This document contains no calculations or measurements, only machine-learned estimates of what each named method would give. Some random noise has been added.

Density functional theory with ML-estimated r2SCAN puts the best-site segregation energy (interface minus semiconductor interior) for a single Be atom replacing Ge at the Ge(110) face beneath a layer of Ru (remark: an idealized interface) at -1.1 eV.
ML-estimated r2SCAN | CoSi on SiGe(110) with Be occupying one Si site at the interface (remark: an idealized interface) | interface segregation energy (lowest-energy interface site minus semiconductor bulk site) | -0.8 eV
The ML-estimated r2SCAN functional places the dopant segregation energy (best interface site relative to the semiconductor interior, negative if the interface is preferred) for the Pt interstitial located at the Si(111)/Yb3Ge5 (AlB2 type with ordered vacancies) boundary (remark: an idealized interface) at about -2.0 eV.
In ML-estimated r2SCAN, the segregation energy per dopant atom associated with the Au_i defect at the interface of Si(001) with an overlayer of amorphous Al0.6Nd0.4O1.5 (remark: an idealized interface; a learned potential made the glass) is -0.95 eV.
For reference, the ML-estimated r2SCAN interface segregation energy (lowest-energy interface site minus semiconductor bulk site) for F at an interstitial site sitting between the Er (hcp) film and the Si(110) surface (remark: an idealized interface) is -2.9 eV.
If you need the interfacial segregation energy (energy at the preferred interface site, taking the semiconductor interior as zero) for substitutional Al on the Si site at the buried interface of NiGe-covered SiGe(110) (remark: an idealized interface), ML-estimated r2SCAN gives about -1.34 eV.
In the case of an interstitial Ag atom at the interface of Si(001) with an overlayer of PdGe (remark: an idealized interface), the segregation energy (minimum dopant energy over interface sites minus its energy within the semiconductor) from ML-estimated r2SCAN is -2.1 eV.
In this work, the bulk-to-interface segregation energy for Se substituting for Si sitting between the Be5Au (relaxed from COD 1510596) film and the Si(110) surface (remark: an idealized interface) at the ML-estimated r2SCAN level is -2.7 eV.
